Predictions of a model fitted to DFT for real and hypothetical materials

When cubic copper(I) bromide (110) on top of orthorhombic cadmium diphosphide (100) is calculated with ML-r²SCAN+rVV10 (remark: this method failed a lab check), the work of separation (WoS) is 0.62 J m-2. We ran ML-r²SCAN+rVV10 on orthorhombic Ca3AsN(100) on top of tetragonal barium tungstate (112), coincidence cell 3 (remark: this method failed a lab check) and found that its work of separation (WoS) is 0.86 J m-2. When tetragonal pentatungsten trisilicide (110) on top of cubic VTc(110) is calculated with ML-r²SCAN+rVV10 (remark: this method failed a lab check), the work of separation (WoS) is 5.24 J m-2. We ran ML-r²SCAN+rVV10 on cubic niobium(110) on top of tetragonal copper gallium diselenide (101), coincidence cell 2 (remark: this method failed a lab check) and found that its work of separation (WoS) is 2.44 J m-2. We ran ML-r²SCAN+rVV10 on hexagonal cadmium sulfide (10-10) on top of cubic barium sulfide (100) (remark: this method failed a lab check) and found that its work of separation (WoS) is 0.58 J m-2. When Pm-3m MgAg(100) on R3c BiAlO3(11-20) is calculated with ML-r²SCAN+rVV10 (remark: this method failed a lab check), the work of separation (WoS) is 2.31 J m-2. When orthorhombic CaAg(010) on top of cubic HfMo2(111) is calculated with ML-r²SCAN+rVV10 (remark: this method failed a lab check), the work of separation (WoS) is 2.60 J m-2. When hexagonal niobium digermanide (10-10) on top of cubic cadmium fluoride (111) is calculated with ML-r²SCAN+rVV10 (remark: this method failed a lab check), the work of separation (WoS) is 1.31 J m-2. When cubic tantalum carbide (100) on top of monoclinic zirconium molybdate (11-1) is calculated with ML-r²SCAN+rVV10 (remark: this method failed a lab check), the work of separation (WoS) is 1.32 J m-2. When P4/mmm CuAu(001) on P63/mmc AgAlO2(11-20) is calculated with ML-r²SCAN+rVV10 (remark: this method failed a lab check), the work of separation (WoS) is 1.99 J m-2. When I-42d AgGaS2(101) on R-3 NaBiO3(0001) is calculated with ML-r²SCAN+rVV10 (remark: this method failed a lab check), the work of separation (WoS) is 0.51 J m-2. When Pnnm CaCl2(110) on R-3m Ba2NF(10-14) is calculated with ML-r²SCAN+rVV10 (remark: this method failed a lab check), the work of separation (WoS) is 0.37 J m-2.